Approximate values from a learned model for known or invented materials (not simulated directly):

With ML-r2SCAN+rVV10, we obtain for amorphous Si0.75Ba0.25O0.7N0.7 (remark: a learned potential made the glass) a density of 3.6 g/cm³.